Values estimated by a neural network for possibly hypothetical materials (not first-principles results)

We ran ML-DFT-r2SCAN on Cr<sub>4</sub>PAgC<sub>2</sub> (P-6m2) and found that its ρ<sub>0</sub> × λ is 28.8 ×10⁻¹⁶ Ω m².
When CaCoIn3 (Cmcm) is calculated with ML-DFT-r2SCAN, the ρ<sub>0</sub> × λ is 27.3 ×10⁻¹⁶ Ω m².
We ran ML-DFT-r2SCAN on Ba<sub>2</sub>SnZn<sub>4</sub>Al<sub>3</sub> (Cm) and found that its ρ<sub>0</sub> × λ is 18.7 ×10⁻¹⁶ Ω m².
When MgRh2Sn2 (P4/mbm) is calculated with ML-DFT-r2SCAN, the ρ<sub>0</sub> × λ is 23.3 ×10⁻¹⁶ Ω m².
We ran ML-DFT-r2SCAN on Ba<sub>3</sub>Nb<sub>6</sub>In<sub>3</sub>Ga<sub>3</sub>Pd<sub>8</sub> (Immm) and found that its ρ<sub>0</sub> × λ is 25.3 ×10⁻¹⁶ Ω m².
We ran ML-DFT-r2SCAN on Mg<sub>5</sub>Ag<sub>2</sub>W<sub>5</sub> (C2/m) and found that its ρ<sub>0</sub> × λ is 23.2 ×10⁻¹⁶ Ω m².
When Mn<sub>2</sub>GaN (R3m) is calculated with ML-DFT-r2SCAN, the ρ<sub>0</sub> × λ is 20.7 ×10⁻¹⁶ Ω m².
We ran ML-DFT-r2SCAN on La<sub>2</sub>MnAg<sub>3</sub>Ga<sub>4</sub> (P-4m2) and found that its ρ<sub>0</sub> × λ is 17.9 ×10⁻¹⁶ Ω m².
When ScNbGeC (P-6m2) is calculated with ML-DFT-r2SCAN, the ρ<sub>0</sub> × λ is 16.4 ×10⁻¹⁶ Ω m².
When GdHo<sub>3</sub>Ga<sub>7</sub>Pt (P4mm) is calculated with ML-DFT-r2SCAN, the ρ<sub>0</sub> × λ is 23.6 ×10⁻¹⁶ Ω m².
When La<sub>2</sub>Pt<sub>4</sub>CuSn<sub>3</sub> (P-4m2) is calculated with ML-DFT-r2SCAN, the ρ<sub>0</sub> × λ is 16.7 ×10⁻¹⁶ Ω m².
We ran ML-DFT-r2SCAN on YSc<sub>2</sub>BaAs<sub>4</sub> (P2/m) and found that its ρ<sub>0</sub> × λ is 30.4 ×10⁻¹⁶ Ω m².
We ran ML-DFT-r2SCAN on Y<sub>3</sub>GaRh<sub>2</sub>In<sub>3</sub> (P-62m) and found that its ρ<sub>0</sub> × λ is 17.7 ×10⁻¹⁶ Ω m².
When Zr<sub>2</sub>Ga<sub>12</sub>Cu<sub>9</sub>Pt<sub>9</sub>Au (P-3m1) is calculated with ML-DFT-r2SCAN, the ρ<sub>0</sub> × λ is 14.5 ×10⁻¹⁶ Ω m².
We ran ML-DFT-r2SCAN on Ti<sub>3</sub>W<sub>2</sub>NiCu<sub>3</sub> (Cmcm) and found that its ρ<sub>0</sub> × λ is 14.9 ×10⁻¹⁶ Ω m².
We ran ML-DFT-r2SCAN on Ca<sub>2</sub>Ru<sub>6</sub>As<sub>3</sub> (P-62m) and found that its ρ<sub>0</sub> × λ is 23.8 ×10⁻¹⁶ Ω m².
We ran ML-DFT-r2SCAN on Ti<sub>6</sub>RhGa<sub>5</sub> (Immm) and found that its ρ<sub>0</sub> × λ is 21.7 ×10⁻¹⁶ Ω m².
When BaCaMg<sub>18</sub>Pt<sub>6</sub> (C2/m) is calculated with ML-DFT-r2SCAN, the ρ<sub>0</sub> × λ is 19.4 ×10⁻¹⁶ Ω m².
When Sr<sub>2</sub>Pt<sub>2</sub>Ge (Ama2) is calculated with ML-DFT-r2SCAN, the ρ<sub>0</sub> × λ is 32.3 ×10⁻¹⁶ Ω m².
We ran ML-DFT-r2SCAN on Ba<sub>3</sub>RhZn (P2<sub>1</sub>/m) and found that its ρ<sub>0</sub> × λ is 36.6 ×10⁻¹⁶ Ω m².
When Nb<sub>6</sub>IrPd (P-6m2) is calculated with ML-DFT-r2SCAN, the ρ<sub>0</sub> × λ is 14.0 ×10⁻¹⁶ Ω m².
When TiMo<sub>2</sub>Ru (Pmmn) is calculated with ML-DFT-r2SCAN, the ρ<sub>0</sub> × λ is 15.0 ×10⁻¹⁶ Ω m².
When Mg<sub>4</sub>FeCu<sub>2</sub>Ag<sub>6</sub> (Pmc2<sub>1</sub>) is calculated with ML-DFT-r2SCAN, the ρ<sub>0</sub> × λ is 13.5 ×10⁻¹⁶ Ω m².
When Sc<sub>4</sub>Sb<sub>3</sub>Hf (P4/mmm) is calculated with ML-DFT-r2SCAN, the ρ<sub>0</sub> × λ is 22.4 ×10⁻¹⁶ Ω m².